ML estimates for known or invented materials (not first-principles results):

Task: estimate the ML-DFT-r2SCAN result for PtScSi (R-3m, no. 166).
Answer: bulk modulus B0 146 GPa

Task: estimate the ML-DFT-r2SCAN result for LaRh2 on a β-Ga2O3(100) substrate.
Answer: interfacial energy σ -1.86 J/m2

Task: estimate the ML-r2SCAN+rVV10 result for the (0001) surface plane of ThHf8S18 (R-3m, no. 166).
Answer: E_vac − E_VBM 6.78 eV

Q: What does ML-DD-RSH-CAM give for substitutional niobium on the hafnium site (Nb_Hf) in ordered Hf0.875Zr0.125O2 (P-1, no. 2) (remark: further charges may be stable)?
A: The (0/+) defect level above the top of the valence band is 4.11 eV.